ML-r²SCAN+rVV10 predicts that InK$_6$Te$_4$Cl (space group P6$_3$mc) (remark: without LO-TO splitting) has a highest Γ-point phonon frequency of 193 1/cm.
ML-r2SCAN predicts that Zn$_3$AsON$_3$ (space group Cm) has an effective mass of electrons of 0.216 m_e.
ML-r2SCAN predicts that an amorphous SiO$_2$/HfO$_2$ stack with an oxide layer whose cations are 75% boron and 25% praseodymium (remark: a learned potential made the glass; this method failed a lab check; the HfO2 is largely crystalline) has a change in threshold voltage of -0.330 V.
ML-r2SCAN predicts that the (101) surface plane of CuMg$_2$V$_2$O$_8$ (space group P-1) has a surface formation energy of 0.82 J/m².
ML-r2SCAN predicts that Tm4BS3 (space group R-3m) (remark: 4f levels left out) has a predicted E$_g$ of 0.00 eV.
ML-HSE06+SOC gives an InAs/In$_{0.4375}$Al$_{0.0625}$Ga$_{0.5}$As heterostructure on a (110) InP substrate (remark: this method failed a lab check) a valence band offset (first layer relative to the second layer) of 0.21 eV.
ML-r2SCAN gives Mo$_3$Ga$_6$Ti$_{10}$Ta$_9$ (space group P-42m) a predicted E$_g$ of 0.00 eV.
ML-r2SCAN predicts that Tl$_6$Ti$_6$Hf$_3$GeS$_{20}$ (space group P-1) has an effective mass of a hole (m*$_h$) of 2.71 m_e.
ML-r²SCAN+U predicts that the (010) surface plane of ZnMn$_2$(PSe$_4$)$_2$·H$_2$Se (space group P2$_1$/c) has an ionization potential (IP) of 5.61 eV.
ML-r²SCAN with HSE06 band edges gives the interface between WIr and Si(001) (remark: this method failed a lab check) an electron Schottky barrier of 0.60 eV.
ML-r²SCAN+rVV10 predicts that Sb$_{27}$Ge$_5$Si$_{68}$ glass (remark: a learned potential made the glass) has a ΔE$_f$ of 0.22 eV per atom.
ML-HSE06+SOC predicts that an AlAs$_{1-x}$Sb$_x$ (x = 0.75)/Al$_{0.4375}$Ga$_{0.5625}$As$_{0.125}$Sb$_{0.875}$ heterostructure on a (001) CdS substrate (remark: this method failed a lab check) has a conduction band offset (second layer relative to the first layer) of 0.12 eV.
ML-r2SCAN predicts that GaZnTa (space group P6/mmm) has a bulk elastic modulus of 165 GPa.
ML-RPBE gives the (001) surface plane of Cu$_7$Mg$_5$ (space group C2/m) an E$_{ad}$ of N using RPBE of 0.52 eV.
ML-r2SCAN predicts that In$_3$ThTe$_8$As$_2$ (space group R-3m) has a formation enthalpy of -0.43 eV per atom.
ML-r²SCAN+rVV10 predicts that NbW$_3$Se$_2$ (space group P4mm) has a formation enthalpy of -0.27 eV per atom.
ML-r²SCAN+rVV10 gives I4/mcm W5Si3(100) on Fd-3m Si(111), fit 2 (remark: this method failed a lab check) a work of separation (WoS) of 2.80 J/m².
ML-r²SCAN+rVV10 with HSE06 band edges gives the LaNbO$_4$(22-1)/Ag$_2$SiS$_3$(001) heterojunction a valence band offset (film relative to the substrate) of -1.95 eV.
ML-r²SCAN+rVV10 with HSE06 band edges predicts that the Ti(10-11)/GaGeTe(0001) contact (remark: this method failed a lab check) has an electron Schottky barrier of 0.68 eV.
ML-r²SCAN+rVV10 with HSE06 band edges gives the BiO$_2$(100)/cubic GaN(111)A heterojunction a valence band offset (film relative to the substrate) of -0.41 eV.
ML-r²SCAN+rVV10 with HSE06 band edges gives Zn(0001) on NaTaO$_3$(010) an electron Schottky barrier of 0.45 eV.
ML-r²SCAN+rVV10 with HSE06 band edges predicts that the Pt$_3$Si(110)/CrN(100) contact (remark: this method failed a lab check) has an electron Schottky barrier of 0.52 eV.
ML-r2SCAN predicts that RbKGePb (space group Amm2) has an effective mass of electrons of 0.45 m_e.
ML-r2SCAN predicts that the (023) surface plane of CoTa$_4$N$_2$ (space group Cmcm) has a work function Φ of 3.91 eV.